Estimated by a model fitted to DFT

Calculations on a Li_i interstitial beside interstitial Cr in diamond cubic Si [Fd-3m] with ML-predicted HSE06 yield a binding energy (positive if they attract) (between neutral defects) of 0.34 eV.
Calculations on a complex of W at an Al site and a Cl atom at an interstitial site in zinc-blende AlAs with estimated HSE06 yield a complex binding energy, W_Al(+1) + Cl_i(0) → W_Al–Cl_i(+1) of 1.1 eV.
With surrogate HSE06, we obtain for interstitial Fe next to interstitial Na in α-quartz SiO2 [P3221] a binding energy (positive if they attract) (between neutral defects) of 1.11 eV.
With ML-HSE06, we obtain for a fluorine atom occupying a nitrogen site next to interstitial lithium in wurtzite GaN a binding energy of the neutral pair of 0.44 eV.
With ML-predicted HSE06, we obtain for migration of interstitial Sn in CaF2 [Fm-3m] (fluorite-type, charge 0) a migration energy of 0.95 eV.
Calculations on La on Hf's site next to N on O's site in zircon-type HfSiO4 with estimated HSE06 (remark: shallow levels aren't counted) yield a +1/0 thermodynamic level below the CBM of 5.71 eV.
With surrogate HSE06, we obtain for the nearest-neighbour pair of a single C atom replacing Al and an extra Cu atom between lattice sites in α-Al2O3 (remark: shallow levels aren't counted) a transition level above valence band (0/-2) of 5.49 eV.
With estimated HSE06, we obtain for Cl on O's site next to interstitial Li in wurtzite ZnO an energy lowering upon pairing, Cl_O(+1) + Li_i(+1) → Cl_O–Li_i(+2) of -0.43 eV.
Calculations on the vanadium–vacancy pair moving on the N sublattice in TiN with ML-predicted r²SCAN yield a migration barrier of 3.67 eV.
Calculations on Hf on Si's site next to a vacancy of Si in 4H-SiC [P63mc] with ML-HSE06 yield a charge-neutral pair binding energy of 0.19 eV.
With ML-estimated HSE06 hybrid DFT, we obtain for Sn on Hf's site next to interstitial vanadium (V, which isn't a vacancy) in monoclinic HfO2 [P21/c] (remark: shallow levels aren't counted) an E(2-/3-) - E_VBM of 5.35 eV.
With ML-estimated HSE06, we obtain for Li at a site normally held by La with Re occupying one La site as its nearest neighbour in hexagonal La2O3 [P-3m1] (remark: shallow levels aren't counted) a location of ε(+3/+2) above the valence band edge of 0.54 eV.
Calculations on substitutional As on the Ga sublattice next to Sc replacing a Ga atom in zinc-blende GaAs with ML-HSE06 yield a Fermi-level-dependent binding energy at the valence band's top of 0.04 eV.
With ML-HSE06, we obtain for substitutional N on the Si site next to P substituting for Si in SiGe, ordered as zinc blende (the real alloy is random) a binding energy, neutral complex from neutral partners of 0.93 eV.
Calculations on the F-on-S substitution adjacent to a single Na interstitial in bulk 2H-WS2 with ML-HSE06 (remark: shallow levels aren't counted) yield a transition level above valence band (+2/+1) of 0.18 eV.
With ML-estimated HSE06, we obtain for arsenic in place of one nitrogen atom paired with carbon replacing a boron atom in cubic BN (remark: shallow levels aren't counted) a (+1/-1) level measured from the valence band maximum of 4.61 eV.
With surrogate HSE06, we obtain for the Mg_W-Na_W complex in 2H-WSe2 [P63/mmc] (remark: shallow levels aren't counted) a transition level above valence band (-2/-3) of 1.26 eV.
With estimated HSE06, we obtain for the nearest-neighbour pair of the Zn_Ge substitutional defect and substitutional P on the Ge site in hexagonal GeO2 an association energy for P_Ge(+1) + Zn_Ge(-1) → P_Ge–Zn_Ge(0) of 1.33 eV.
With surrogate HSE06, we obtain for Be on Si's site next to Hf on Si's site in β-Si3N4 (remark: shallow levels aren't counted) an energy of the -1/-2 transition below the conduction band bottom of 4.24 eV.
With estimated HSE06, we obtain for O in place of one Te atom beside a Cl_Te substitution in zinc-blende CdTe a pair binding energy at total charge +1 of 0.2 eV.
With ML-HSE06, we obtain for a vacancy of In next to interstitial vanadium (V, which isn't a vacancy) in bixbyite In2O3 [Ia-3] (remark: shallow levels aren't counted) a (+3/+2) triple donor level above the valence band of 0.58 eV.
With ML-estimated HSE06, we obtain for the S_O substitutional defect and the Cr_i defect side by side in rutile TiO2 a binding energy of the +1 complex of 0.18 eV.
With ML-HSE06, we obtain for the C_O-S_O pair in rutile SnO2 [P42/mnm] a stabilization energy of the pair in C_O(+4) + S_O(+2) → C_O–S_O(+6) of 0.38 eV.
With estimated r2SCAN, we obtain for P in interstitial configuration in charge state -1 in InGaZnO4 [P2/m] (ordered crystalline) a migration barrier of 1.02 eV.